Output of a DFT surrogate for materials that may not exist (not first-principles results)

According to ML-DFT-r2SCAN, Al9 Hf1 Sc2 (P6̄m2) has a states at Fermi level of 0.32 per eV per atom. At the ML-r²SCAN+rVV10 level, hexagonal CdSe(101̄0)/tetragonal Ta₅Si₃(101) shows a shortest distance across of 2.5 Å. According to ML-DFT-r2SCAN, In2 Pt2 Sr1 (P2₁/m) has a bulk over shear modulus of 4.3. At the ML-r²SCAN+rVV10 level, H2 O6 Sb2 Te1 (P3̄m1) shows a formation energy with spin-orbit coupling of -1.1 eV/atom.